formula; theory; free energy of solute segregation to grain boundaries [eV]
Hg-doped Al at 900 K; ML-r2SCAN meta-GGA; -0.42
La-doped Ni at 600 K; ML-r2SCAN meta-GGA; -2.20
Zr-doped Ag at 600 K; ML-r2SCAN meta-GGA; -0.14
Sc-doped Mo at 400 K; ML-r2SCAN meta-GGA; -0.61